- monoclinic LiSbO2 (P2_1/c): ML-r²SCAN electronic permittivity by r2SCAN 3.9
- amorphous Ta0.77Cu0.23: ML-r²SCAN (remark: a learned potential made the glass) formation energy 0.2 eV/atom
- Ag2BeSnSe4 (I-4), N on Se's site: ML-HSE06 (remark: further charges may be stable) transition level above valence band (0/-1) 0.2 eV
- β-Al1.5In0.25Ga0.25O3/β-Al0.5In0.25Ga1.25O3 heterojunction, coherently strained to (−201)-oriented β-Al0.5In0.25Ga1.25O3: an ML model of a dielectric-dependent hybrid + SOC (remark: this method failed a lab check) hole barrier from the first layer into the second -0.3 eV
- monoclinic SrMg3Zn13Ag6 (C2/c): ML-r²SCAN (remark: without LO-TO splitting) highest zone-center phonon 241 cm-1
- HfSe2 monolayer contacted by Co(0001): ML-r2SCAN+rVV10 with HSE06 band edges (remark: this method failed a lab check) electron barrier 0.2 eV
- hexagonal NbN(10-10)/trigonal La2O3(0001) interface, lattice match 3: ML-r2SCAN+rVV10 with HSE06 band edges (remark: this method failed a lab check) electron barrier 2.9 eV
- KCa(NO2)3 (R3): ML-r²SCAN formation energy -1.1 eV/atom
- interface between Ti3Rh and SiO2: ML-r²SCAN (remark: a learned potential made the glass) unrelaxed work of separation 2.9 J/m²
- trigonal MgSe2O6F2 (P-3): ML-r2SCAN+U+rVV10 (remark: without LO-TO splitting) highest zone-center phonon 974 cm-1
- Ir3In on amorphous HfO2: ML-r²SCAN (remark: a learned potential made the glass) unrelaxed work of separation 1.2 J/m²
- monoclinic Gd4HfTi2SnO14 (P2_1/m), (1 0 -1) surface, from the bulk band edges: ML-HSE06 ionization potential 7.2 eV
- TaB/CdS(0001) metal-semiconductor junction: ML-r2SCAN with HSE06 band edges (remark: this method failed a lab check) electron barrier -0.1 eV
- orthorhombic Ba2PdGe (Amm2), (1 0 0) surface: ML-optB86b-vdW work function 1.9 eV
- cubic NiAl2 (Fm-3m), (2 2 1) surface: ML-RPBE adsorption energy of N by RPBE -0.2 eV
- monoclinic ordered In0.125Ga0.875N (Cm), H interstitial (H(i)), at the chemical potential limit most favorable to the defect: ML-r2SCAN with HSE06 band edges (remark: further charges may be stable) formation energy with Fermi level in mid gap 1.3 eV
- tetragonal MnO2(100)/tetragonal Ba2ZrO4(001) interface: ML-r2SCAN+rVV10 with HSE06 band edges valence offset (film less substrate) -1.0 eV
- amorphous BaF2 on InGaP2: ML-r2SCAN with hybrid band edges (remark: a learned potential made the glass; this method failed a lab check) electron barrier 1.9 eV
- Ta on 4H-SiC(0001): ML-r²SCAN interface energy 0.9 J/m²
- La3Mg3PtAu2 (P-62m): ML-r²SCAN estimated band gap 0.0 eV
- triclinic Ba3Ga4O9 (P-1): ML-r²SCAN static dielectric constant 10
- monolayer PdS2 on VN(100): ML-r2SCAN+rVV10 unrelaxed work of separation 0.8 J/m²
- monoclinic GaIr2Au (Pm): ML-r²SCAN plasma frequency 5.1 eV
- monoclinic LiErW2O8 (P2/c): ML-r²SCAN formation energy -2.8 eV/atom
- trigonal La4U3B2O18 (P-31m): ML-r2SCANh formation energy -3.5 eV/atom
- rhombohedral Ti4SiN3 (R-3m): ML-r²SCAN shear modulus 145 GPa
- LaGa2 on β-Ga2O3(001): ML-r²SCAN interface energy -0.5 J/m²
- amorphous Zn87Si13 oxide: ML-r2SCAN+rVV10 (remark: a learned potential made the glass) density 5.0 g/cm³
- bcc aluminum, isolated Ni impurity: ML-r²SCAN heat of solution from its element -1.0 eV
- Mo/diamond(110) metal-semiconductor junction: ML-r2SCAN with HSE06 band edges (remark: this method failed a lab check) electron barrier 4.3 eV
- triclinic Na2Be8Al2AsP7 (P-1): ML-r²SCAN electronic permittivity by r2SCAN 8.0
- SiNb14Zn (P4/mmm): ML-r²SCAN estimated band gap 0.0 eV